These calculated values have been blurred a little, so none is exact

| Crystal | Symmetry | Case | Method | Remark | Result |
|---|---|---|---|---|---|
| wurtzite GaN | P63mc | Zn on the Ga site beside a B atom occupying a Ga site | approximate HSE06 | - | complex binding energy for total charge 0 0.02 eV |
| wurtzite ZnO | P63mc | silicon at a zinc site next to substitutional tin on the zinc sublattice | approximate HSE06 | Si_Zn–Sn_Zn(+4) may not be converged | charge transition level (+4/+2) below the conduction band minimum 0.95 eV |
| cubic GaAs | - | Ga vacancy and an interstitial H atom side by side | approximate HSE06 | v_Ga–H_i can rearrange into a lower defect; v_Ga can rearrange into a lower defect | energy gain upon v_Ga(-1) + H_i(+1) → v_Ga–H_i(0) 1.78 eV |
| Ge | Fd-3m | Sb on Ge moving with a neighbouring V_Ge [-2], diamond-cubic, unpaired electrons: 1 | approximate r2SCAN | At the lowest form or the saddle a carrier is only weakly bound, and spreads over much of the supercell; The program warned of excitonic_instability at the lowest form or on the highest hop, so an electronic state may not be the lowest | diffusion barrier (in all three dimensions) 0.8 eV |
| crystalline InGaZnO4, with Ga and Zn ordered in rows | - | nearest-neighbor pair of substitutional Mg on the Zn sublattice and Hf at an In site | approximate HSE06 | - | binding energy (positive if they attract) (between neutral defects) -0.52 eV |
| monoclinic ZrO2 | - | Ca_Zr-Hf_Zr complex | approximate HSE06 | the host may rearrange around Ca_Zr–Hf_Zr(0) | ε(0/-2) − E_V 2 eV |
| hafnon, HfSiO4 | - | substitutional P on the Si site next to N substituting for O | approximate HSE06 | - | binding energy associated with N_O(+1) + P_Si(+1) → N_O–P_Si(+2) -0.03 eV |
| monoclinic HfO2 | - | C on O's site next to Sr on Hf's site | approximate HSE06 | - | binding energy of the complex formed via C_O(-2) + Sr_Hf(-2) → C_O–Sr_Hf(-4) -1.42 eV |
| ZnTe | - | +1 state of As on Te moving with a neighbouring V_Te, zinc-blende | approximate HSE06 | - | hopping barrier for long-range diffusion (in all three dimensions) 2.15 eV |
| hexagonal La2O3 | - | Ge_La substitutional defect as a nearest neighbour of Al at a site normally held by La | approximate HSE06 | - | binding energy (positive if they attract) (Al_La(0) + Ge_La(-1) → Al_La–Ge_La(-1)) 0.86 eV |
| wurtzite AlN | - | nearest-neighbour pair of the N vacancy and substitutional Si on the Al site | approximate HSE06 | - | complex binding energy with E_F at mid-gap -1.21 eV |
| TiO2 | - | Ru interstitial with charge +4, rutile, unpaired electrons: 2 | approximate r2SCAN | r2SCAN's barrier changed by -0.53 eV from the smaller supercell to the larger, so it may not be converged in the cell's size | migration energy (within the (0 0 1) plane) 1.8 eV |
| cubic BN | - | nearest-neighbour configuration of the V_B defect and the C_N substitutional defect | approximate HSE06 | C_N–v_B can rearrange into a lower defect | transition level for 0/-1 relative to the VBM 2.26 eV |
| zinc-blende GaP | - | N_P-H_i pair | approximate HSE06 | - | binding energy with the Fermi level at the conduction band's bottom 0.62 eV |
| 3C-SiC | - | N atom occupying a C site paired with an O_C substitution | approximate HSE06 | - | +2/+1 thermodynamic level (from VBM) 1.69 eV |
| silicon | - | Se on Si's site next to interstitial Cl | approximate HSE06 | - | neutral-state association energy 1.64 eV |